A fitted model's guesses for known or invented materials

Hf3Co on top of a-HfSiO4
functional: ML-r2SCAN
remark: a learned potential made the glass; this method failed a lab check
effective work function: 3.91 eV

crystalline SrWN2 on top of a-Al2O3
functional: ML-r2SCAN
remark: a learned potential made the glass; this method failed a lab check
effective work function: 3.55 eV

crystalline V3NbS4 on top of a-ZrO2
functional: ML-r2SCAN
remark: a learned potential made the glass; this method failed a lab check
effective work function: 3.94 eV

crystalline Ta3HfC4 on top of a-HfO2
functional: ML-r2SCAN
remark: a learned potential made the glass; this method failed a lab check
effective work function: 3.88 eV

Ti3Ag on amorphous HfO2 with 2 O/nm² between them
functional: ML-r2SCAN
remark: a learned potential made the glass; this method failed a lab check
effective work function: 3.62 eV

largely disordered AgY on top of a-Al2O3
functional: ML-r2SCAN
remark: a learned potential made the glass; this method failed a lab check
effective work function: 3.33 eV

crystalline TcN on amorphous Al2O3
functional: ML-r2SCAN
remark: a learned potential made the glass; this method failed a lab check
effective work function: 4.16 eV

crystalline RuSi on top of a-HfO2, interfacial oxygen 7 nm⁻²
functional: ML-r2SCAN
remark: a learned potential made the glass; this method failed a lab check
effective work function: 4.66 eV

La3Ba on top of a-Al2O3
functional: ML-r2SCAN
remark: a learned potential made the glass; this method failed a lab check
effective work function: 3.31 eV

NiSc on top of a-ZrO2
functional: ML-r2SCAN
remark: a learned potential made the glass; this method failed a lab check
effective work function: 3.62 eV

Ga3Cr on top of a-ZrO2
functional: ML-r2SCAN
remark: a learned potential made the glass; this method failed a lab check
effective work function: 3.92 eV

Cu3Zr on top of a-ZrO2
functional: ML-r2SCAN
remark: a learned potential made the glass; this method failed a lab check
effective work function: 3.84 eV